Machine-learning estimates, not calculations

{"formula": "TiAlN2(001) [rock salt (100)]/LiTaO3(11-20)", "xc": "ML-estimated r2SCAN+rVV10", "remark": "this method failed a lab check: work of separation", "work of separation [J m⁻²]": 2.7}
{"formula": "FeNi(001)/PbSb2O6(10-12)", "xc": "ML-estimated r2SCAN+rVV10", "remark": "this method failed a lab check: work of separation", "work of separation [J m⁻²]": 3}
{"formula": "P63/mmc Sc2O2S(0001) on F-43m ZnTe(100)", "xc": "ML-estimated r2SCAN+rVV10", "work of separation [J m⁻²]": 0.4}
{"formula": "LaPt2(110)/TiIr3(100)", "xc": "ML-estimated r2SCAN+rVV10", "work of separation [J m⁻²]": 3.7}